Surrogate-model predictions for known or invented materials:

With ML-r²SCAN+rVV10 with HSE06 band edges, we obtain for AlSb(111)B with a Mo₂C(101) overlayer, fit 2 (remark: this method failed a lab check) an electron barrier of 1.01 eV.